{"formula": "ordered Sr0.5Ca2.5YInTe6", "sg": "Amm2, #38", "case": "at 300 K", "xc": "ML-r2SCAN meta-GGA", "κ-weighted median phonon relaxation time [ps]": 7.8}
{"formula": "CuSe2", "sg": "C2/m, #12", "xc": "ML-r2SCAN meta-GGA", "ρλ product along the best axis [×10⁻¹⁶ Ω m²]": 15.8}
{"formula": "ordered ScNbSi0.5Ge0.5O6", "sg": "P-1, #2", "xc": "ML-r2SCAN meta-GGA", "F_vib(298 K) [meV per atom]": 58}
{"formula": "Cu4SnP10", "sg": "R3m, #160", "xc": "ML-r2SCAN meta-GGA", "negative ratio of transverse to axial strain": 0.216}
{"formula": "ordered LaAg2In0.5Al1.5", "sg": "P-4m2, #115", "xc": "ML-r2SCAN meta-GGA", "real permittivity ε′ at 633 nm": -5.3}
{"formula": "Mg2Zn6Ga", "sg": "P-3m1", "xc": "ML-r2SCAN meta-GGA", "volume [Å3/atom]": 16.4}
{"formula": "chalcopyrite ZnGeN2", "case": "N_i, in the growth that favours it most", "xc": "ML-r²SCAN with HSE06 band edges", "remark": "further charges may be stable", "formation energy at the VBM for charge state 0 [eV]": 5.43}
{"formula": "TaFeCoSr", "sg": "F-43m, #216", "xc": "ML-r2SCAN meta-GGA", "net spin moment [Bohr magnetons per atom]": 0.000}
{"formula": "ordered Hf2In0.125Ga0.875AsPd2", "sg": "P21, #4", "xc": "ML-r2SCAN meta-GGA", "Young's modulus of elasticity [GPa]": 164}
{"formula": "Ca6Zn2CdRh6", "sg": "R-3m, #166", "xc": "ML-r2SCAN meta-GGA", "N(E_F) [per eV per atom]": 0.480}
{"formula": "FrNaHgSe2", "sg": "P2, #3", "xc": "ML-r²SCAN + spin-orbit coupling", "spin-orbit-induced spin splitting in the valence band [meV]": 13.22}
{"formula": "Ba8Zr5W2O24", "sg": "Cmmm, #65", "xc": "ML-r2SCAN meta-GGA", "cohesive energy per atom [eV atom⁻¹]": 6.63}
{"formula": "LaY4Ag2", "sg": "I4/mmm, #139", "xc": "ML-r2SCAN meta-GGA", "elastic stiffness constant C12 [GPa]": 34}
{"formula": "Na2Se5", "sg": "Pnma", "xc": "ML-r2SCAN meta-GGA", "largest gap in the phonon spectrum [cm⁻¹]": 38}
{"formula": "Ga2SeO6", "sg": "Pnnm, #58", "xc": "ML-HSE06 hybrid DFT", "α_el [Å³ per formula unit]": 10.5}
{"formula": "RbTl2ScF6", "sg": "P21/c, #14", "xc": "ML-r²SCAN shifted to the HSE06 gap", "index of refraction n for 589 nm light": 1.69}